Na₃Mn₂USe₆ in C2/m by ML-r²SCAN and r²SCAN+rVV10 → ε_∞ 7.1
amorphous Si47Y25Al18Ti10 oxynitride with 16% N by ML-r2SCAN (remark: a learned potential made the glass) → energy of formation (E_form) -2.9 eV atom⁻¹
P3̄m1 Ac₂O₃(0001)/Fd3̄m Ge(110) heterointerface by ML-r²SCAN+rVV10 with HSE06 band edges → valence band offset of Ac₂O₃ with respect to Ge -3.1 eV
Pm3̄m SrTiO₃(110)/F4̄3m SiGe(110) interface by ML-r²SCAN+rVV10 (remark: this method failed a lab check) → separation work 1.8 J/m2